These calculated values have been blurred a little, so none is exact

According to approximate HSE06, Sn replacing a Hf atom paired with an O interstitial in monoclinic HfO2 (remark: the host may rearrange around Sn_Hf–O_i(-4)) has a fixed-charge binding energy (q = -4) of 0.09 eV.
According to approximate HSE06, the N_O-N_O pair in α-quartz SiO2 (remark: the host may rearrange around N_O–N_O(+3); N_O–N_O(+3) may not be converged) has a binding energy associated with N_O(+1) + N_O(+1) + h⁺ → N_O–N_O(+3) of 2.4 eV.